crystal & symmetry & system & method & remark & result \\
\hline
I4/mmm TiAl3(001) on P31c Si3N4(10-10) & - & - & ML-r2SCAN+rVV10 with HSE06 band edges & this method failed a lab check & n-type SBH 3.69 eV \\
Ca$_2$NiPd$_3$ & R$\bar{3}$m & - & ML-DFT-r2SCAN & - & predicted band gap E$_g$ 0.00 eV \\
Fe-Co-P-Ni amorphous alloy (17 at.% Co, 8 at.% P and 5 at.% Ni, balance Fe) & - & - & ML-DFT-r2SCAN & a learned potential made the glass; the modulus is about 15% above a fully relaxed glass's & elastic modulus 148 GPa \\
YVO4 & Cmcm & Ga on V's site & ML-DFT-HSE06 & further charges may be stable & E(0/+1) - E$_{VBM}$ 1.48 eV \\
β-In$_{0.5}$Al$_{0.5}$GaO$_3$/β-AlGa$_{0.75}$In$_{0.25}$O$_3$ heterojunction, strained to β-Ga$_2$O$_3$ (010) & - & - & an ML model of a dielectric-dependent hybrid + SOC & this method failed a lab check & conduction band offset E$_c$(β-AlIn$_{0.25}$Ga$_{0.75}$O$_3$) − E$_c$(β-Al$_{0.5}$In$_{0.5}$GaO$_3$) 0.75 eV \\
Y$_{0.34}$Al$_{0.33}$Si$_{0.22}$Ta$_{0.11}$O$_{0.807}$N$_{0.609}$ glass & - & - & ML-r2SCAN+rVV10 & a learned potential made the glass & volumetric mass density 4.72 g/cc \\
Np2Br3Cl3 & P212121 & - & ML-DFT-HSE06 & - & ε$_∞$ 3.92 \\
β-Ga$_{1.5}$In$_{0.5}$O$_3$/β-In$_{0.5}$Al$_{1.5}$O$_3$ heterojunction, strained to β-Al$_{1.25}$Ga$_{0.75}$O$_3$ (010) & - & - & an ML model of a dielectric-dependent hybrid + SOC & this method failed a lab check & conduction band offset E$_c$(β-Al$_{1.5}$In$_{0.5}$O$_3$) − E$_c$(β-In$_{0.5}$Ga$_{1.5}$O$_3$) 1.39 eV \\
AlSb(BO$_3$)$_2$ & I4/m & - & ML-DFT-r2SCAN & - & static k value 21.5 \\
NaBa$_3$SiS$_3$ & I$\bar{4}$3m & - & ML-DFT-HSE06 & - & predicted band gap E$_g$ 1.93 eV \\
YTh$_2$MgZnAg & P$\bar{6}$2m & - & ML-DFT-r2SCAN & - & rigidity modulus 25.1 GPa \\
Ca$_6$Ge$_2$NF & Fm$\bar{3}$m & - & ML-DFT-r2SCAN & - & effective hole mass 0.148 m0 \\